compound & theory & remark & result \\
\hline
junction between In$_{0.125}$Al$_{0.875}$As$_{0.625}$Sb$_{0.375}$ and MgSe on a (001) Al$_{0.3125}$Ga$_{0.6875}$As substrate & ML-HSE06+SOC & this method failed a lab check & CBM of MgSe relative to In$_{0.125}$Al$_{0.875}$As$_{0.625}$Sb$_{0.375}$ 0.09 eV \\
Al0.5625Ga0.4375As/Al0.8125Ga0.1875As0.375Sb0.625 on InAs(001) & ML-HSE06+SOC & this method failed a lab check & CBM of Al$_{0.8125}$Ga$_{0.1875}$As$_{0.375}$Sb$_{0.625}$ relative to Al$_{0.5625}$Ga$_{0.4375}$As 0.46 eV \\
junction between Al$_{x}$Ga$_{1-x}$N (x = 0.6875) and In$_{0.0625}$Al$_{0.8125}$Ga$_{0.125}$N on a (0001) GaN substrate & ML-HSE06+SOC & this method failed a lab check & CBM of In$_{0.0625}$Al$_{0.8125}$Ga$_{0.125}$N relative to Al$_{0.6875}$Ga$_{0.3125}$N -0.05 eV \\
junction between AlAs$_{1-x}$Sb$_{x}$ (x = 0.9375) and AlSb on a (001) GaSb substrate & ML-HSE06+SOC & this method failed a lab check & CBM of AlSb relative to AlAs$_{0.0625}$Sb$_{0.9375}$ 0.01 eV \\
In0.3125Ga0.6875P/In0.0625Al0.9375As0.5P0.5 on In0.7Al0.3As(001) & ML-HSE06+SOC & this method failed a lab check & CBM of In$_{0.0625}$Al$_{0.9375}$As$_{0.5}$P$_{0.5}$ relative to In$_{0.3125}$Ga$_{0.6875}$P 0.01 eV \\
junction between In$_{0.25}$Al$_{0.4375}$Ga$_{0.3125}$N and In$_{0.125}$Al$_{0.6875}$Ga$_{0.1875}$N on a (10$\bar{1}$0) Al$_{0.5625}$Ga$_{0.4375}$N substrate & ML-HSE06+SOC & this method failed a lab check & CBM of In$_{0.125}$Al$_{0.6875}$Ga$_{0.1875}$N relative to In$_{0.25}$Al$_{0.4375}$Ga$_{0.3125}$N 0.56 eV \\
junction between GaAs and ZnS$_{1-x}$Te$_{x}$ (x = 0.4375) on a (110) Ge substrate & ML-HSE06+SOC & this method failed a lab check & CBM of ZnS$_{0.5625}$Te$_{0.4375}$ relative to GaAs 0.36 eV \\
junction between Hg$_{x}$Mg$_{1-x}$Se (x = 0.625) and GaAs$_{1-x}$Sb$_{x}$ (x = 0.8125) on a (110) InAs substrate & ML-HSE06+SOC & this method failed a lab check & CBM of GaAs$_{0.1875}$Sb$_{0.8125}$ relative to Hg$_{0.625}$Mg$_{0.375}$Se 0.63 eV \\
In0.375Al0.625As/CdS on GaSb(001) & ML-HSE06+SOC & this method failed a lab check & CBM of CdS relative to In$_{0.375}$Al$_{0.625}$As -0.48 eV \\
In0.1875Al0.125Ga0.6875As/Al0.625Ga0.375As0.125P0.875 on GaAs(001) & ML-HSE06+SOC & this method failed a lab check & CBM of Al$_{0.625}$Ga$_{0.375}$As$_{0.125}$P$_{0.875}$ relative to In$_{0.1875}$Al$_{0.125}$Ga$_{0.6875}$As -0.04 eV \\
In0.8125Ga0.1875As/In0.9375Ga0.0625P on GaAs(001) & ML-HSE06+SOC & this method failed a lab check & CBM of In$_{0.9375}$Ga$_{0.0625}$P relative to In$_{0.8125}$Ga$_{0.1875}$As 0.42 eV \\
junction between In$_{0.25}$Ga$_{0.75}$As$_{0.25}$Sb$_{0.75}$ and In$_{x}$Ga$_{1-x}$As (x = 0.9375) on a (001) In$_{0.75}$Al$_{0.25}$As substrate & ML-HSE06+SOC & this method failed a lab check & CBM of In$_{0.9375}$Ga$_{0.0625}$As relative to In$_{0.25}$Ga$_{0.75}$As$_{0.25}$Sb$_{0.75}$ -0.63 eV \\